{"compound": "Sr5Sb3As6O", "space_group": "P3", "method": "ML-r2SCAN+rVV10", "Drude plasma energy ħΩ_p [eV]": 1.54}
{"compound": "YIr2In2C", "space_group": "I4/mmm", "system": "In and Ir on each other's sites, charge: 0", "method": "ML-r²SCAN", "total energy change on exchanging the positions of two nearby atoms [eV]": 2.37}